Calculated results with some random noise added

| crystal | symmetry | case | method | remark | result |
|---|---|---|---|---|---|
| monoclinic HfO2 | P21/c | Ba on Hf's site next to Sn on Hf's site | approximate HSE | the host may rearrange around Ba_Hf–Sn_Hf(+1); a lower state of Ba_Hf–Sn_Hf(+1) may be missing; the host may rearrange around Ba_Hf–Sn_Hf(0) | transition level below conduction band (+1/0) 4.73 eV |
| GaN | - | Si–F defect pair (Si_Ga–F_N) | approximate HSE | - | binding energy (positive if they attract) (between neutral defects) 0.15 eV |
| alpha-Al2O3 | R-3c | Cl on O's site next to Zn on Al's site | approximate HSE | - | binding energy (positive if they attract) (Cl_O(+1) + Zn_Al(-1) → Cl_O–Zn_Al(0)) 0.77 eV |
| α-quartz O2Si | - | Zr–F defect pair (Zr_Si–F_O) | approximate HSE | - | transition level above valence band (+1/-1) 5.34 eV |
| beta-Ga2O3 | C2/m | N on O's site next to Si on Ga's site | approximate HSE | - | binding energy (positive if they attract) (N_O(+1) + Si_Ga(+1) → N_O–Si_Ga(+2)) -0.69 eV |
| BN | P63/mmc | Sn migration by the interstitial mechanism, hexagonal, charge 0, unpaired electrons: 2 | approximate r²SCAN | - | migration barrier (within the (0 0 1) plane) 0.26 eV |
| α-quartz GeO2 | - | N–F defect pair (N_O–F_O) | approximate HSE | F_O–N_O(0) has rearranged away from the named sites | binding energy (positive if they attract) (between neutral defects) 4.32 eV |